Estimates, from a fitted model

# ML-estimated heat of formation [eV/atom]; ML-estimated hardness [gigapascals]
GdDy3Mn36Pd2: -0.10, 6.0
BaF₃Na (space group Pnma, orthorhombic): -3.71, 1.12
HIrSn (space group P6₃/mmc, hexagonal): -0.16, 5.3
Ag₇Cl₁₃Pd₃: -0.66, 0.62
Ba₂EuI₇: -1.85, 0.78
K₅O₇: -1.14, 1.45
Cd₃SSe₂: -0.75, 0.98
HoMg2 (space group Imma): -0.11, 2.01
Al₅Ga: -0.03, 1.69
Li3GaSb2: -0.52, 3.35
Li2Sn3O7: -2.05, 6.9
GdPd₂: -0.86, 4.06
F₆Rb₂Ti: -3.44, 1.43
Zn₃P₁.₉₈Si₀.₀₂: -0.35, 4.12
SbSr: -1.07, 1.99
Mg₂Sb₁₁: -0.14, 1.30
S₃Ti₂: -1.56, 5.2
F₇GeK₃ (space group P4/mbm, tetragonal): -2.96, 1.35
NiRe₃: -0.10, 8.1
Cd3Fe3As3P2: -0.22, 4.17
Ca6BN5: -1.10, 5.4
Au₂S₃ (space group Fdd2, orthorhombic): 0.03, 1.49
Ca₃NiSn₂: -0.62, 3.01
La₃Si: -0.49, 1.65